Zr-doped Pt at 500 K
functional: ML-DFT (r2SCAN)
segregation free energy at grain boundaries (ΔF_seg): -0.21 eV

Mo-doped Al at 800 K
functional: ML-DFT (r2SCAN)
segregation free energy at grain boundaries (ΔF_seg): -0.33 eV